Machine-learning estimates, not calculations

crystal, method, remark, result
FeP₂ (101) (Pnnm)/AlP (100) (F-43m), ML-predicted r2SCAN+rVV10, -, work per unit area to separate the interface into two free surfaces 2.03 J m-2
CoAl (110)/scheelite-type LiYF₄ (112) stack, ML-predicted r2SCAN+rVV10, this method failed a lab check: a work of adhesion's change between two substrates, reversible work per unit area to separate the interface into two free surfaces 0.54 J m-2
RuO₂ (101) (P4₂/mnm)/Te₃SeO₈ (001) (P-1), ML-predicted r2SCAN+rVV10, this method failed a lab check: work of separation, work per unit area to separate the interface into two free surfaces 0.59 J m-2
MgO (100) (Fm-3m)/TaRuSb (110) (F-43m), ML-predicted r2SCAN+rVV10, -, work per unit area to separate the interface into two free surfaces 0.97 J m-2
Nb (110)/andalusite-type Al₂SiO₅ (101) stack, ML-predicted r2SCAN+rVV10, this method failed a lab check: a work of adhesion's change between two substrates, reversible work per unit area to separate the interface into two free surfaces 1.59 J m-2
SrAgP (10-10) (P6₃/mmc)/BaCl₂ (001) (Pnma), ML-predicted r2SCAN+rVV10, -, work per unit area to separate the interface into two free surfaces 0.52 J m-2
Cu₁₅Si₄ (100) (I-43d)/ThSe (100) (Fm-3m), ML-predicted r2SCAN+rVV10, -, work per unit area to separate the interface into two free surfaces 2.06 J m-2
Nb (100) (Im-3m)/Ca₃SiO (100) (Pnma), ML-predicted r2SCAN+rVV10, this method failed a lab check: work of separation, work per unit area to separate the interface into two free surfaces 1.38 J m-2
Co₂B (211) (I4/mcm)/Ti₂AlN (0001) (P6₃/mmc), ML-predicted r2SCAN+rVV10, -, work per unit area to separate the interface into two free surfaces 5.63 J m-2
Sb₂TeSe₂ (0001) (R3m)/MoTe₂ (0001) (P6₃/mmc), ML-predicted r2SCAN+rVV10, -, work per unit area to separate the interface into two free surfaces 0.27 J m-2
P-6m2 MoP(10-11) on I4/m Ti5Te4(100), ML-predicted r2SCAN+rVV10, -, work per unit area to separate the interface into two free surfaces 1.34 J m-2
Ir(111) on CoSi(001) (FeSi structure), ML-predicted r2SCAN+rVV10, "this method has passed no lab check, and failed one on pairs that react", reversible work per unit area to separate the interface into two free surfaces 4.14 J m-2
ZnGa₂S₄ (100) (I-4)/MgS (100) (Fm-3m), ML-predicted r2SCAN+rVV10, -, work per unit area to separate the interface into two free surfaces 0.28 J m-2
Ca₄As₂O (101) (I4/mmm)/KH (100) (Fm-3m), ML-predicted r2SCAN+rVV10, -, work per unit area to separate the interface into two free surfaces 0.49 J m-2
CaTiO₃ (100) (Pnma)/AgTcO₄ (001) (I4₁/a), ML-predicted r2SCAN+rVV10, -, work per unit area to separate the interface into two free surfaces 0.9 J m-2
YSi₂ (11-20) (P6/mmm)/WN (10-12) (P-6m2), ML-predicted r2SCAN+rVV10, -, work per unit area to separate the interface into two free surfaces 3.17 J m-2
Fm-3m Ag(100) on Cmcm TiSi2(021), ML-predicted r2SCAN+rVV10, -, work per unit area to separate the interface into two free surfaces 2.04 J m-2
BaH₂ (011) (Pnma)/BaAu₂O₄ (112) (I4₁/a), ML-predicted r2SCAN+rVV10, -, work per unit area to separate the interface into two free surfaces 3.06 J m-2
Zr₅Al₃C (0001) (P6₃/mcm)/GaF₃ (0001) (R-3c), ML-predicted r2SCAN+rVV10, this method failed a lab check: work of separation, work per unit area to separate the interface into two free surfaces 3.44 J m-2
Te (10-10) (P3₁21)/SrMg₂N₂ (10-11) (P-3m1), ML-predicted r2SCAN+rVV10, -, work per unit area to separate the interface into two free surfaces 0.6 J m-2
Ga₃PO₇ (11-20) (R3m)/CdTe (110) (F-43m), ML-predicted r2SCAN+rVV10, -, work per unit area to separate the interface into two free surfaces 1.22 J m-2
Nd (0001) (P6₃/mmc)/MoO₃ (100) (Pnma), ML-predicted r2SCAN+rVV10, this method failed a lab check: work of separation, work per unit area to separate the interface into two free surfaces 3.91 J m-2
Li (110) (Im-3m)/YCu₅ (0001) (P6/mmm), ML-predicted r2SCAN+rVV10, -, work per unit area to separate the interface into two free surfaces 2.06 J m-2
WC (10-10) (P-6m2)/Y₂C₃ (100) (I-43d), ML-predicted r2SCAN+rVV10, -, work per unit area to separate the interface into two free surfaces 3.04 J m-2
As (0001) (R-3m)/RbLaO₂ (0001) (R-3m), ML-predicted r2SCAN+rVV10, this method failed a lab check: work of separation, work per unit area to separate the interface into two free surfaces 0.28 J m-2
La (100) (Fm-3m)/BeO (10-10) (P6₃mc), ML-predicted r2SCAN+rVV10, this method failed a lab check: work of separation, work per unit area to separate the interface into two free surfaces 1.01 J m-2
TiAl₃ (112) (I4/mmm)/NbTe₂ (20-1) (C2/m), ML-predicted r2SCAN+rVV10, -, work per unit area to separate the interface into two free surfaces 0.96 J m-2
ZnSnF₆ (01-12) (R-3)/LaAlO₃ (11-20) (R-3c), ML-predicted r2SCAN+rVV10, -, work per unit area to separate the interface into two free surfaces 1.36 J m-2
F-43m InAs(100) on Pm-3m BaZrO3(100), ML-predicted r2SCAN+rVV10, -, work per unit area to separate the interface into two free surfaces 1.11 J m-2
FeSi (110) (P2₁3)/B₆As (0001) (R-3m), ML-predicted r2SCAN+rVV10, -, work per unit area to separate the interface into two free surfaces 2.93 J m-2
Pnma SrY2O4(100) on Fm-3m SnF3(111), ML-predicted r2SCAN+rVV10, -, work per unit area to separate the interface into two free surfaces 1.07 J m-2
Fm-3m Pt(111) on Pm-3m PaIr3(100), ML-predicted r2SCAN+rVV10, -, work per unit area to separate the interface into two free surfaces 4.8 J m-2